Zn₅Zr in P3̄m1, no. 164 was studied in ML-DFT-r2SCAN, where its ΔEf equals -0.20 eV/atom.
KRu₂Zr₂ in I4/mmm, no. 139 was studied in ML-DFT-r2SCAN, where its ΔEf equals -0.17 eV/atom.
Within ML-r2SCAN+U, O₈TcTi₃ in C222, no. 21 is found to have a ΔEf of -2.87 eV/atom.
Within ML-DFT-r2SCAN, Ca₉S₂Se₅Te₂ in Pmn2₁, no. 31 is found to have a ΔEf of -2.21 eV/atom.